Output of a DFT surrogate for possibly hypothetical materials:

- MgZn7O8 [P3m1], Li on Zn's site, in the growth that favours it most: ML-r²SCAN with HSE06 band edges (remark: further charges may be stable) midgap formation energy 0.76 eV
- Cr₂Se₃(0001) slab [R3̄c, rhombohedral]: ML-r²SCAN+rVV10 E_vac − E_VBM 5.64 eV
- Ca₂Ni₅Sb₄ [C2/m, monoclinic]: ML-r2SCAN formation enthalpy -0.47 eV per atom
- film of crystalline PtZr on a-SiO₂: ML-r2SCAN (remark: a learned potential made the glass) work of adhesion Wad for rigid separation 2.44 J/m^2
- pyrite-type FeSe₂: ML-r2SCAN static dielectric constant ε0 22.5
- C₆H₈AgBF₄N₄ [P1̄, triclinic]: ML-r²SCAN+rVV10 hole mass 3.7 m0
- RhPd₃In₄(101) slab [P4/mmm, tetragonal]: ML-RPBE E_ads of CO (RPBE) -1.15 eV
- Ti2FeGe3 [Cmmm]: ML-PBEsol electron-phonon resistivity at 300 K 39.5 micro-ohm cm